Predictions of a model fitted to DFT (not calculations).

With ML-HSE06, we obtain for silver substituting for indium (AgIn) in Ga<sub>7</sub>InAs<sub>8</sub> (space group F-43m) (remark: further charges may be stable) a (0/−) CTL above the VBM of 0.14 eV.
With ML-r2SCAN+rVV10, we obtain for MgLuSn<sub>2</sub> (space group Immm) a formation enthalpy of -0.39 eV/atom.
Calculations on MgCd2RuO6 (space group P21/c) with ML-HSE06 yield an estimated band-gap energy of 0.72 eV.
With ML-r2SCAN, we obtain for the (101) face of ThMnCoNiN<sub>2</sub> (space group P4<sub>2</sub>/mmc) an E<sub>surf</sub> of 1.73 J/m2.
With ML-HSE06, we obtain for the (100) surface of NdZrBO5 (space group Cmc21) (from the bulk band edges) (remark: 4f levels left out) an IP of 6.69 eV.
With ML-r2SCAN+rVV10, we obtain for the (112) face of Mg<sub>2</sub>GeS<sub>4</sub> (space group Cmcm) an IP of 6.39 eV.
With ML-HSE06, we obtain for the (10-14) face of Ra<sub>3</sub>Cr<sub>2</sub>S<sub>6</sub> (space group R-3c) (from the bulk band edges) an IP of 4.52 eV.
Calculations on amorphous Y42Ni24La22Nb12 oxide with ML-r2SCAN+rVV10 (remark: a learned potential made the glass) yield a density of 5.56 g/cm3.
With ML-r2SCAN, we obtain for Mg<sub>4</sub>NiPtIn<sub>2</sub> (space group P-6m2) an intraband plasma frequency of 5.39 eV.
Calculations on the O-terminated diamond(110)–WIr<sub>3</sub> interface with ML-r2SCAN yield an energy per unit interface area of 2.00 J/m2.
With ML-r2SCAN+rVV10, we obtain for amorphous Nb49Si20Zr18Al13 oxide (remark: a learned potential made the glass) an energy of formation of -3.03 eV/atom.
Calculations on amorphous Ta94Zr6 oxide with ML-r2SCAN+rVV10 (remark: a learned potential made the glass) yield a Young modulus of 94 GPa.
Calculations on an a-Zr<sub>0.6</sub>Pr<sub>0.4</sub>O<sub>1.8</sub>/4H-SiC gate stack with ML-r2SCAN with hybrid band edges (remark: a learned potential made the glass; this method failed a lab check; 4f levels left out) yield a conduction band offset (Zr<sub>0.6</sub>Pr<sub>0.4</sub>O<sub>1.8</sub> minus 4H-SiC) of 0.28 eV.
Calculations on Hf<sub>2</sub>Nb<sub>8</sub>Zn<sub>2</sub>CuPdAu<sub>8</sub> (space group C2) with ML-PBEsol yield an estimated band-gap energy of 0.00 eV.
Calculations on P63/mmc ScTe(10-13) on F-43m BeTe(110) with ML-r2SCAN+rVV10 with HSE06 band edges (remark: this method failed a lab check) yield a barrier height Φ<sub>Bn</sub> of 0.98 eV.
Calculations on SrNi<sub>34</sub>Zn<sub>23</sub>WFe<sub>5</sub> (space group Amm2) with ML-r2SCAN yield an estimated band-gap energy of 0.00 eV.
Calculations on a rubidium self-interstitial (Rb<sub>i</sub>) in RbBaAs (space group P4/nmm) (under the most favorable growth conditions for the defect) with ML-r2SCAN+rVV10 with HSE06 band edges (remark: further charges may be stable) yield a formation energy ΔE<sub>f</sub> with the Fermi level at the center of the bandgap of 0.19 eV.
With ML-r2SCAN, we obtain for the (11-24) face of Sr<sub>2</sub>RhRu<sub>3</sub> (space group P6/mmm) a work function φ of 2.98 eV.
Calculations on YCd<sub>5</sub>Ag (space group Cmcm) with ML-r2SCAN yield an intraband plasma frequency of 4.47 eV.
Calculations on the (010) face of Ta<sub>9</sub>Nb<sub>4</sub>O<sub>10</sub> (space group P-1) with ML-r2SCAN yield a r²SCAN ΔE<sub>ads</sub>(O) of -2.03 eV.
With ML-r2SCAN+rVV10, we obtain for Pt(001)/rock salt-structured TiC(110) (remark: this method failed a lab check) an ideal work of separation of 5.03 J/m2.
With ML-r2SCAN+rVV10 with HSE06 band edges, we obtain for a film of hexagonal CaTa<sub>4</sub>O<sub>11</sub>(10-12) on tetragonal Sr<sub>2</sub>TiO<sub>4</sub>(001) a VBO (CaTa<sub>4</sub>O<sub>11</sub> relative to Sr<sub>2</sub>TiO<sub>4</sub>) of -0.44 eV.
With ML-r2SCAN, we obtain for amorphous Al32B6.6Zr2.5O51.3N7.7 (remark: a learned potential made the glass) a static k value of 8.8.
With ML-r2SCAN, we obtain for YGa31O48 (space group P1) an electron effective mass m* of 0.28 m0.
Calculations on the (10-17) face of Fe<sub>5</sub>Co<sub>2</sub> (space group R-3m) with ML-r2SCAN yield a work function φ of 4.52 eV.
With ML-r2SCAN, we obtain for Ca2AuSi2 (space group Immm) an estimated band-gap energy of 0.00 eV.
Calculations on SrGa<sub>2</sub>As<sub>2</sub>O<sub>7</sub> (space group R32) with ML-r2SCAN yield a static k value of 8.3.
Calculations on spinel Lu<sub>2</sub>MgS<sub>4</sub> (at a temperature of 300 K) with ML-r2SCAN yield a monoisotopic lattice thermal conductivity of 8.6 W/(m K).
With ML-HSE06, we obtain for antisite gallium on the cadmium sublattice (GaCd) in Cd<sub>2</sub>GaO<sub>2</sub>N (space group Cmc2<sub>1</sub>) (remark: further charges may be stable) a (+/0) CTL above the VBM of 1.42 eV.
With ML-r2SCAN+rVV10, we obtain for Sr2BaBi5 (space group I4mm) a shear elastic modulus of 13.8 GPa.
Calculations on face-centered cubic Rh(111) grown on D03-ordered Fe<sub>3</sub>Al(111) with ML-r2SCAN+rVV10 (remark: this method failed a lab check) yield an ideal work of separation of 4.78 J/m2.
With ML-r2SCAN, we obtain for Pb<sub>3</sub>Zn<sub>2</sub>O<sub>8</sub> (space group C2/m) an estimated band-gap energy of 0.44 eV.